orthorhombic antimony trisulfide (Sb2S3) (Pnma, no. 62), (201) slab by ML-r2SCAN+rVV10 => occupied surface-state level above the bulk VBM 0.126 eV
orthorhombic Ba3In2P4 (Pnma, no. 62), (001) slab by ML-r2SCAN+rVV10 => occupied surface-state level above the bulk VBM 0.192 eV
orthorhombic SrCaCuF7 (Pnma, no. 62), (010) slab by ML-r2SCAN+U => occupied surface-state level above the bulk VBM 0.357 eV
BaMgFeF7 (Pnma), (100) surface by ML-r2SCAN+U => occupied surface-state level above the bulk VBM 0.431 eV
B2 rubidium hydride, (110) slab by ML-r2SCAN+rVV10 => occupied surface-state level above the bulk VBM 0.236 eV
NaHSO4 (P21/c), (100) surface by ML-r²SCAN => occupied surface-state level above the bulk VBM 0.177 eV
orthorhombic BaSiOSe2 (P212121, no. 19), (001) slab by ML-r²SCAN => occupied surface-state level above the bulk VBM 0.182 eV
rhombohedral Bi2OSe2 (R-3m, no. 166), (02-21) slab by ML-r2SCAN+rVV10 => occupied surface-state level above the bulk VBM 0.176 eV
Na2WO4 (Cmcm), (151) surface by ML-r²SCAN => occupied surface-state level above the bulk VBM 0.238 eV
rhombohedral Sb6CrO12 (R-3, no. 148), (21-34) slab by ML-r²SCAN => occupied surface-state level above the bulk VBM 0.311 eV
Ba2RuSbS5 (Pnma), (210) surface by ML-r2SCAN+rVV10 => occupied surface-state level above the bulk VBM 0.201 eV
InGaNiMoO6 (R3m), (10-17) surface by ML-r2SCAN+U => occupied surface-state level above the bulk VBM 0.306 eV